Estimates for ideal, clean interfaces

{"compound": "HfRu(110) on ErNiSb(110)", "method": "surrogate r²SCAN+rVV10", "remark": "this method failed a lab check: work of separation", "work of separation [J m⁻²]": 3.31}
{"compound": "NdPt₂(110) on SrNb₂O₆(010)", "method": "surrogate r²SCAN+rVV10", "remark": "this method failed a lab check: work of separation", "work of separation [J m⁻²]": 1.6}
{"compound": "P-421c Pd4Se(001) on Pbam Ru5Si3(010)", "method": "surrogate r²SCAN+rVV10", "work of separation [J m⁻²]": 4.05}
{"compound": "ErMg(111) on hexagonal C(0001)", "method": "surrogate r²SCAN+rVV10", "work of separation [J m⁻²]": 1.22}
{"compound": "TaRu(101) on RuO₂(101)", "method": "surrogate r²SCAN+rVV10", "work of separation [J m⁻²]": 4.4}
{"compound": "MoP₂(010) on NbRu(101)", "method": "surrogate r²SCAN+rVV10", "work of separation [J m⁻²]": 3.37}
{"compound": "SrNb₂O₆(011) on SbI₃(0001)", "method": "surrogate r²SCAN+rVV10", "work of separation [J m⁻²]": 0.32}
{"compound": "Nb₂C(01−11) with a TiAl(101) overlayer", "method": "surrogate r²SCAN+rVV10", "remark": "this method has passed no lab check, and failed one on pairs that react", "work of separation [J m⁻²]": 3.75}
{"compound": "NiGe(011) with a Ce(001) overlayer", "method": "surrogate r²SCAN+rVV10", "remark": "this method has passed no lab check, and failed one on pairs that react", "work of separation [J m⁻²]": 3.15}
{"compound": "PdSi(101) on Ag₂BaSnS₄(010)", "method": "surrogate r²SCAN+rVV10", "remark": "this method failed a lab check: work of separation", "work of separation [J m⁻²]": 0.95}
{"compound": "Pm-3m YMg(111) on Pm-3m ScPd3(100)", "method": "surrogate r²SCAN+rVV10", "work of separation [J m⁻²]": 3.34}
{"compound": "TiIr₃(110) on Fe₂B(211)", "method": "surrogate r²SCAN+rVV10", "work of separation [J m⁻²]": 4.76}
{"compound": "bcc W(100) on Bi₄Se₃(0001)", "method": "surrogate r²SCAN+rVV10", "work of separation [J m⁻²]": 2.58}
{"compound": "Cmcm TaB(010) on Pnna GeAsSe(001)", "method": "surrogate r²SCAN+rVV10", "remark": "this method failed a lab check: work of separation", "work of separation [J m⁻²]": 2.73}
{"compound": "WO₃(010) with a Ni(001) overlayer", "method": "surrogate r²SCAN+rVV10", "remark": "this method failed a lab check: a work of adhesion's change between two substrates", "work of separation [J m⁻²]": 1.11}
{"compound": "Sr₃GeO(100) on RbHoS₂(0001)", "method": "surrogate r²SCAN+rVV10", "work of separation [J m⁻²]": 0.94}
{"compound": "ZrH₂(101) on HoHg(111)", "method": "surrogate r²SCAN+rVV10", "work of separation [J m⁻²]": 1.95}
{"compound": "Nb₂Se(001) on Nb₃B₂(111)", "method": "surrogate r²SCAN+rVV10", "work of separation [J m⁻²]": 2.96}
{"compound": "YbSi₂(10-11) on TmNiSb(110)", "method": "surrogate r²SCAN+rVV10", "remark": "this method failed a lab check: work of separation", "work of separation [J m⁻²]": 1.93}
{"compound": "Al(111) on Ta₂Ni(211)", "method": "surrogate r²SCAN+rVV10", "work of separation [J m⁻²]": 4.16}
{"compound": "Pt(111) on TiSe₂(0001)", "method": "surrogate r²SCAN+rVV10", "work of separation [J m⁻²]": 1.15}
{"compound": "I4/mcm W5Si3(100) on Cmc21 Ge2ON2(010)", "method": "surrogate r²SCAN+rVV10", "remark": "this method failed a lab check: work of separation", "work of separation [J m⁻²]": 2.73}
{"compound": "TbMg(110) on NdGa₂(0001)", "method": "surrogate r²SCAN+rVV10", "work of separation [J m⁻²]": 2.04}
{"compound": "NbB(001) on Ni(111)", "method": "surrogate r²SCAN+rVV10", "work of separation [J m⁻²]": 4.29}